Neural-network predictions for materials that may not exist (not first-principles results)

Calculations on ZnNi$_3$Y$_3$ (space group Cmcm) with ML-r2SCAN yield an estimated band gap of 0.00 eV.